Using Te₀.₈₈Se₀.₁₂? Its ML-estimated electron affinity is 4.17 eV.